Estimated by a model fitted to DFT

According to ML-HSE06, a nearest-neighbor pair of a Mn atom at an interstitial site and N in place of one As atom in zinc-blende GaAs in F-43m has a defect-pair binding energy for N_As(0) + Mn_i(+2) → N_As–Mn_i(+2) of 0.18 eV.